Calculated results with some random noise added

We ran approximate HSE06 on one C atom in place of a host O atom directly beside Zr at a site normally held by Hf in monoclinic HfO2 (P21/c) and found that its reaction energy gain for C_O(+1) + Zr_Hf(0) → C_O–Zr_Hf(+1) is -0.54 eV.
We ran approximate HSE06 on Re on Mo's site next to Se on S's site in 2H-MoS2 (P63/mmc) (remark: the donor level of Re_Mo is probably too deep) and found that its association energy for Re_Mo(+1) + Se_S(0) → Re_Mo–Se_S(+1) is -0.05 eV.
When the first-neighbour pair formed by Ga on the Zn sublattice and Li substituting for Zn in crystalline InGaZnO4, with Ga and Zn ordered in rows is calculated with approximate HSE06, the pair binding energy for a Fermi level at mid-gap is 0.59 eV.
When Zn on the Si sublattice in the first coordination shell of substitutional Zn on the Si site in silicon is calculated with approximate HSE06, the binding energy in the neutral charge state is 1.05 eV.
We ran approximate HSE06 on an extra H atom between lattice sites immediately neighbouring Zn at a site normally held by In in bixbyite In2O3 and found that its binding energy (attraction positive) for Zn_In(0) + H_i(+1) → Zn_In–H_i(+1) is 0.73 eV.
We ran approximate HSE06 on one Ge atom in place of a host Ga atom with Fe occupying one Ga site as its nearest neighbour in wurtzite GaN and found that its defect-pair binding energy for Fe_Ga(0) + Ge_Ga(+1) → Fe_Ga–Ge_Ga(+1) is 0.4 eV.
When the nearest-neighbour pair of the As vacancy and N substituting for As in zinc-blende GaAs is calculated with approximate HSE06 (remark: N_As–v_As can rearrange into a lower defect; v_As can rearrange into a lower defect), the binding energy of the pair in charge state +1 is 0.23 eV.
We ran approximate HSE06 on a Ga atom occupying a Ge site next to Sn substituting for Ge in germanium and found that its fixed-charge binding energy (q = -1) is -0.14 eV.